Calculated results with some random noise added

Q: What does approximate HSE06 hybrid DFT give for H$_{i}$–N$_{i}$ in baddeleyite-type HfO$_2$ (remark: H_i–N_i(-2) can rearrange into a lower defect; the host may rearrange around H_i–N_i(-2); the host may rearrange around H_i–N_i(-4); H_i–N_i(-4) may not be converged; H_i–N_i can rearrange into a lower defect)?
A: The transition level above valence band (-2/-4) is 4.8 eV.